According to ML-r2SCAN, averaged at 300 K, over all directions, MgCa3Se4 (P-43m) has an average effective mass of holes of 2.84 m_e.

According to ML-r2SCAN, YSnSe₃(011) surface (Imm2, no. 44) has a surface energy of 0.22 J/m².

According to ML-r2SCAN+U, Pb2CsCrO4 (Fddd) has an estimated bandgap of 1.13 eV.

According to ML-HSE06, RbCdBr₃(010) surface (P1, no. 1) (from the bulk band edges) has a VBM depth below vacuum of 7.17 eV.